{"formula": "Pb2In2S5", "sg": "P213", "xc": "ML-r²SCAN", "εs": 32.3}
{"formula": "Nd2Ge3O9", "sg": "P-1", "xc": "ML-r²SCAN", "εs": 14.1}
{"formula": "CsIrCl3·2H2O", "sg": "Pcca", "xc": "ML-r²SCAN+U and HSE06", "εs": 6.17}
{"formula": "Hf2SnO6", "sg": "P21/c", "xc": "ML-PBE0", "εs": 17.0}
{"formula": "hexagonal gadolinium indate", "xc": "ML-GGA-PBEsol", "εs": 13.7}
{"formula": "Zn4Si4NiAs10", "sg": "P-1", "xc": "ML-r²SCANh", "εs": 14.8}
{"formula": "CaEuMgTaO6", "sg": "P21", "xc": "ML-r²SCANh", "εs": 19.7}
{"formula": "MgAl2Se4", "sg": "R-3m", "xc": "ML-r²SCAN and r²SCAN+rVV10", "εs": 8.5}
{"formula": "CuCo4AlSe8", "sg": "F-43m", "xc": "ML-r²SCANh", "εs": 13.6}
{"formula": "BaLuHO2", "sg": "P3221", "xc": "ML-r²SCAN", "εs": 16.5}
{"formula": "BaHf4O9", "sg": "Pmmn", "xc": "ML-r²SCANh", "εs": 22.5}
{"formula": "NbAuO2F6", "sg": "Ibam", "xc": "ML-r²SCAN and r²SCAN+rVV10", "εs": 6.19}
{"formula": "InPtF6", "sg": "P-1", "xc": "ML-r²SCAN and HSE06", "εs": 5.61}
{"formula": "Fe3SbO6", "sg": "Cmc21", "xc": "ML-r²SCAN", "εs": 16.2}
{"formula": "La3O3Se", "sg": "R-3", "xc": "ML-r²SCAN", "εs": 19.1}
{"formula": "RbY(SeO4)2", "sg": "I-4", "xc": "ML-r²SCAN", "εs": 10.6}
{"formula": "MgSi2Se5", "sg": "Pmma", "xc": "ML-r²SCAN", "εs": 6.9}
{"formula": "BaAu2O4", "sg": "I41/a", "xc": "ML-HSEsol", "εs": 9.3}
{"formula": "AgHgSCl", "sg": "Pmma", "xc": "ML-r²SCAN and r²SCAN+rVV10", "εs": 11.3}
{"formula": "NdSm3S6", "sg": "P-4n2", "xc": "ML-r²SCAN", "εs": 17.7}
{"formula": "ordered BaLiSb0.125P0.875", "sg": "P1", "xc": "ML-r²SCAN", "εs": 20.3}
{"formula": "YMgAuO3", "sg": "P3", "xc": "ML-HSE", "εs": 12.2}
{"formula": "Sc2GeO5", "sg": "I41/amd", "xc": "ML-r²SCAN", "εs": 13.4}
{"formula": "SiOSe", "sg": "P213", "xc": "ML-r²SCAN", "εs": 5.40}
{"formula": "scandium iodide", "sg": "R-3", "xc": "ML-r²SCAN+D4", "εs": 8.4}
{"formula": "Mg4TeSe2O", "sg": "P-4m2", "xc": "ML-r²SCAN and r²SCAN+rVV10", "εs": 7.7}
{"formula": "beryllium tungstate", "sg": "P4bm", "xc": "ML-r²SCAN and r²SCAN+rVV10", "εs": 20.9}
{"formula": "chromium arsenate", "sg": "Pnma", "xc": "ML-r²SCAN+U, with HSE06's ε∞", "εs": 8.3}
{"formula": "Rb3LaCoO4", "sg": "Pm-3m", "xc": "ML-r²SCANh", "εs": 18.6}
{"formula": "Cs2In2SiP4", "sg": "Ibam", "xc": "ML-r²SCAN", "εs": 11.4}
{"formula": "Pb4V4O11", "sg": "C2", "xc": "ML-r²SCAN, with HSE06's ε∞", "εs": 31.4}
{"formula": "Ni16O31F", "sg": "P3m1", "xc": "ML-r²SCAN", "εs": 12.1}